Surrogate-model predictions

I-4 Zr3Te(110) on R3m NiS(02-21) by ML-predicted r²SCAN+rVV10 → work of separation 4.5 J/m²
Nb3Sn (110)/NiSb (10-10) stack by ML-predicted r²SCAN+rVV10 → work of separation 3.6 J/m²
YB4 (100)/Ni3Sn4 (20-1) stack by ML-predicted r²SCAN+rVV10 → work of separation 2.6 J/m²
Fm-3m Ca(100) on Pm-3m SrTl(110) by ML-predicted r²SCAN+rVV10 → work of separation 1.1 J/m²
tetragonal GeO2 (100)/LiB3O5 (100) stack by ML-predicted r²SCAN+rVV10 → work of separation 1 J/m²
P63/mmc Ho(10-10) on Cmce CoGe2(110) by ML-predicted r²SCAN+rVV10 → work of separation 3.7 J/m²
Pm-3m LaPb3(100) on R-3m Sr2NI(0001) by ML-predicted r²SCAN+rVV10 (remark: this method failed a lab check: work of separation) → work of separation 0.4 J/m²
TiRu (110)/V (110) stack by ML-predicted r²SCAN+rVV10 → work of separation 6 J/m²
MoSi2 (101)/BaBr2 (101) stack by ML-predicted r²SCAN+rVV10 (remark: this method failed a lab check: work of separation) → work of separation 0.5 J/m²
NbIr (100)/Ti3AlC (100) stack by ML-predicted r²SCAN+rVV10 → work of separation 5.2 J/m²
P63/m Nb3S4(10-10) on Imma Ca3GeO(121) by ML-predicted r²SCAN+rVV10 (remark: this method failed a lab check: work of separation) → work of separation 1.5 J/m²
Zn (0001)/tetragonal YSi2 (103) stack by ML-predicted r²SCAN+rVV10 → work of separation 1.2 J/m²
VN (100)/CuGaO2 (11-20) stack by ML-predicted r²SCAN+rVV10 (remark: this method failed a lab check: work of separation) → work of separation 1.4 J/m²
CrB4 (100)/ScS (100) stack by ML-predicted r²SCAN+rVV10 → work of separation 2.8 J/m²
P6/mmm FeSn(20-21) on Cmcm Pd3Te2(110) by ML-predicted r²SCAN+rVV10 → work of separation 2.2 J/m²
SrGa2Te4 (110)/Pb3O4 (110) stack by ML-predicted r²SCAN+rVV10 → work of separation 0.6 J/m²